Estimates for ideal, clean interfaces

TaN(10-10) [P-6m2] on top of Al4CO4(010) by surrogate r2SCAN+rVV10 (remark: this method failed a lab check: work of separation) => work of separation (WoS) 1.26 J m-2
Ni3P(110) on top of CuAlTe2(001) by surrogate r2SCAN+rVV10 (remark: this method failed a lab check: work of separation) => work of separation (WoS) 0.63 J m-2
BaTiF6(11-20) on top of LaCuOSe(102) by surrogate r2SCAN+rVV10 => work of separation (WoS) 0.65 J m-2
MgCO3(10−14) (calcite type)/Cd(0001) interface by surrogate r2SCAN+rVV10 (remark: this method failed a lab check: a work of adhesion's change between two substrates) => interfacial cleavage energy 0.36 J m-2